Properties predicted by machine learning (not calculations).

With ML-r2SCAN+U and HSE06, we obtain for CaScF5 (Fmm2) a high-frequency relative permittivity of 2.08.